Wherever a method is named below, the value is a machine-learned estimate of what it would give, not a calculation or measurement. Some random noise has been added.

For the relaxed separation energy per unit area for Bi(0001) on MoO2(-101) (tugarinovite structure) with 9.6e14 F atoms per square centimetre where the two meet (remark: this method has passed no lab check, and failed one on pairs that react), the ML-estimated r2SCAN+rVV10 value is 0.8 J/m2.
With ML-estimated r2SCAN, the interface segregation energy for a substitutional In atom sitting between the Mo2C film and the Si(110) surface (remark: an idealized interface) is -1.3 eV.
Property: pair binding energy (energy of the isolated neutral defects minus that of the neutral pair); system: the first-neighbour pair formed by a single Cd atom replacing Si and the Mn-on-Si substitution in SiGe (F-43m); ML-estimated HSE06 value: 0.3 eV.
For the Mg-on-Ge substitution located at the Ge(111)/ZrGe2 boundary (remark: an idealized interface), ML-estimated r2SCAN gives the segregation energy per dopant atom as -1.91 eV.
Within ML-estimated r2SCAN, the bulk-to-interface transfer energy (dopant energy at the best interface site minus that in the semiconductor) for the C interstitial at the junction of Nb5Si3 and Ge(001) (remark: an idealized interface) comes to about -3.5 eV.
ML-estimated HSE06 predicts the binding energy (energy released when two neutral defects form a neutral pair) for an extra Ti atom between lattice sites and the O interstitial in adjacent positions in the zinc-blende GaSb lattice to be 1.9 eV.
[ML-estimated HSE06] The pair dissociation energy (energy needed to split the neutral pair into isolated neutral defects) for a single P atom replacing Te with an interstitial Cr atom as its nearest neighbour in CdTe is about 2.3 eV.
Turning to substitutional B on the Si site in the interfacial region of Y2C/Si(001) (remark: an idealized interface), the ML-estimated r2SCAN segregation energy (energy change on moving the dopant from inside the semiconductor to its most stable interface site) amounts to about -0.7 eV.
The value we adopt for the ML-estimated r2SCAN+rVV10 relaxed work of separation (impurity left on the energetically preferred surface) of Ru(0001) on CaF2(111) (fluorite structure) with 1.1e15 N atoms per square centimetre between them (remark: this method failed a lab check: a work of adhesion's change between two substrates) is 0.30 J/m².
In the ML-estimated r2SCAN description of the CuTe (relaxed from COD 1526237)/Si(110) interface with an interstitial Pt atom (remark: an idealized interface), the bulk-to-interface transfer energy (dopant energy at the best interface site minus that in the semiconductor) is -1.7 eV.
